Estimates only: a machine-learned model predicted what each named method would give, and no value below is a calculation or measurement. Some random noise has been added.

Method: estimated r2SCAN; property: relaxed separation energy per unit area; structure: the interface between Ni(001) and ZrO2(100) (polar orthorhombic hafnia structure) containing 11.7 H atoms per square nanometre (remark: not checked against measurements); value: about 0.8 J/m².
For an interstitial vanadium atom at the plane of contact between TiAl and Si(111) (remark: an idealized interface), estimated r2SCAN gives the dopant segregation energy (positive if the dopant prefers the semiconductor interior to every interface site) as -2.0 eV.
We report the estimated r2SCAN work of separation (relaxed separated slabs minus the joined interface, per unit area, with the impurity on its preferred side) for Mg(0001) on V-ended V3Si(001) (A15 structure) with 0.17 ML of Mn trapped beneath the film (remark: not checked against measurements) as 1.97 J/m².
The short answer is that the estimated r2SCAN+rVV10 relaxed separation energy per unit area for a film of Be(0001) on rhombohedral MoB2-type MoB2(10-14) with an amount of O equivalent to 0.25 ML at the interface (remark: this method has passed no lab check, and failed one on pairs that react) is 1.84 J/m2.
The complex binding energy (sum of the two neutral formation energies minus that of the neutral pair) that estimated HSE06 assigns to Cd on the In sublattice as a nearest neighbour of the Au interstitial in InP (F-43m) is about 1.2 eV.
For Co(0001)/Ti-ended PbTiO3(100) (tetragonal perovskite structure) with Al at a coverage of 0.75 ML between film and substrate (remark: not checked against measurements), the relaxed work of separation (cost per unit area of detaching the film, with the impurity on the more favourable face) at the estimated r2SCAN level of theory is 1.3 J/m².
The estimated HSE06 functional places the binding energy (cost of moving the two defects far apart, all species neutral) for silicon with substitutional Y sitting right next to a single Co interstitial at 2.4 eV.
Note on the Al(111)/Hf-ended aluminium diboride-type HfB2(0001) boundary decorated with O at 10.1 atoms per nm² (remark: not checked against measurements): impurity-modified work of separation with estimated r2SCAN is about 0.7 J/m2.
The work of adhesion (energy per area to part the interface into relaxed surfaces, leaving the impurity where the energy is lower) for the La(001)/B-ended aluminium diboride-type TiB2(0001) stack with 2.1e14 atoms/cm² of F between the layers (remark: not checked against measurements), according to estimated r2SCAN, is 3.4 J/m2.
We consider an overlayer of TiN(001) on rock salt-type NaCl(001) with 6.5 atoms/nm² of F at the buried interface (remark: not checked against measurements), for which the estimated r2SCAN work of separation (relaxed, with the impurity staying on whichever surface gives the lower energy) is 0.35 J/m2.
With exchange and correlation described by estimated HSE06, the defect-pair binding energy (all species neutral, positive for attraction) for a pair of adjacent defects in hexagonal La2O3 comprising S at a site normally held by O and an interstitial Cr atom is about 0.0 eV.
Note that the estimated r2SCAN relaxed interfacial work of separation for Ag(111) on Al-ended 211 MAX-type Ti2AlC(0001) with 7.8 atoms of Si per square nanometre trapped beneath the film (remark: not checked against measurements) is 1.6 J/m².
The estimated HSE06 association energy (energy released on pairing, with all species neutral) for a complex of interstitial Na and substitutional S on the O site at nearest-neighbour separation in Sc2O3 is 0.0 eV.
Estimated HSE06 predicts the defect binding energy (pair and separate parts all uncharged, positive means bound) for the first-neighbour pair formed by an extra Ti atom between lattice sites and the Li interstitial in quartz-type GeO2 to be about 1.0 eV.
